Q: What does ML-r²SCAN give for Y2ZrAu6 (#12)?
A: The formation energy per atom is -0.77 eV per atom.

Q: What does ML-r²SCAN give for a Zr2WRe3(01-12) slab (#166)?
A: The work function Φ is 4.08 eV.

Task: estimate the ML-r²SCAN result for Pb2Fe2OSe2F2 (#139) (remark: without LO-TO splitting).
Answer: highest phonon wavenumber at q = 0 (without LO–TO splitting) 402 1/cm

Q: What does ML-r2SCAN with HSE06 band edges give for ZrMo2 deposited on AlGaSb2(110) (remark: this method failed a lab check)?
A: The n-type Schottky barrier is 0.34 eV.

Q: What does ML-HSE06 give for CsNaAu2Se2 (#38)?
A: The predicted E_gap is 2.58 eV.

Task: estimate the ML-r2SCAN+rVV10 result for a tetragonal SnO(001)/L-Mg2NF(001) junction (remark: this method failed a lab check).
Answer: work of separation 0.39 J/m²

Q: What does ML-r²SCAN give for a Co2B15(20-25) slab (#166)?
A: The work function Φ is 5.01 eV.

Q: What does ML-HSE06 give for SbBSeS3 (#2)?
A: The predicted E_gap is 1.72 eV.

Task: estimate the ML-r2SCAN+rVV10 with HSE06 band edges result for Zn_Li in chalcopyrite LiAlTe2 (under the most favorable growth conditions for the defect) (remark: further charges may be stable).
Answer: formation energy ΔE_f with the Fermi level at the center of the bandgap 0.41 eV

Q: What does ML-r²SCAN give for amorphous SiO2/HfO2 with a mixed-oxide dipole layer (50% Gd, 50% Ca) (remark: a learned potential made the glass; this method failed a lab check; the HfO2 is largely crystalline)?
A: The threshold-voltage change (ΔV_TH) is -0.698 V.

Task: estimate the ML-r2SCAN with HSE06 band edges result for O_As in Ca3Ge2As4 (#14) (under the most favorable growth conditions for the defect) (remark: further charges may be stable).
Answer: formation energy ΔE_f with the Fermi level at the center of the bandgap 1.79 eV

Q: What does ML-r2SCAN+rVV10 give for TaNbFeOsSb2 (#25)?
A: The K_0 is 196 GPa.

Q: What does ML-r²SCAN give for Ca6Ag2SbTe9 (#162)?
A: The K_0 is 39.5 GPa.

Task: estimate the ML-HSE06 result for Zn5CdO6 (C2/m).
Answer: clamped-ion dielectric permittivity ε(∞) 4.53

Q: What does ML-r2SCAN with HSE06 band edges give for Sc5Si3 deposited on c-BN(110) (remark: this method failed a lab check)?
A: The n-type Schottky barrier is 2.92 eV.

Task: estimate the ML-r²SCAN result for Ti2Bi4Sb2PS9 (#64).
Answer: predicted E_gap 0.00 eV

Task: estimate the ML-r2SCAN with HSE06 band edges result for V_Ag in AgGaS2 (#122) (remark: further charges may be stable).
Answer: (0/-) acceptor level above the valence band 0.11 eV

Task: estimate the ML-HSE06 result for Ba2MnF6 (Fm-3m).
Answer: clamped-ion dielectric permittivity ε(∞) 2.30

Task: estimate the ML-r²SCAN result for Hf2AuGa3 (#123).
Answer: K_0 128 GPa

Q: What does ML-HSE06 give for Nb_Ti in CaTiSiO5 (#15) (remark: further charges may be stable)?
A: The (+/0) donor level above the valence band is 3.90 eV.

Task: estimate the ML-r2SCAN+rVV10 result for amorphous Cr73Ta14La8Al5 oxide (remark: a learned potential made the glass).
Answer: E-modulus 51.0 GPa

Q: What does ML-r2SCAN with HSE06 band edges give for H_i in SiO2 (#20) (remark: further charges may be stable)?
A: The (0/-) acceptor level above the valence band is 5.12 eV.

Q: What does ML-r²SCAN give for BeSn(BO3)2 (#155) (at a temperature of 300 K)?
A: The isotopically pure lattice thermal conductivity is 17.5 W/(m K).

Task: estimate the ML-r²SCAN result for Be in contact with SiO2 (remark: a learned potential made the glass; this method failed a lab check).
Answer: effective work function of the metal on the dielectric 3.82 eV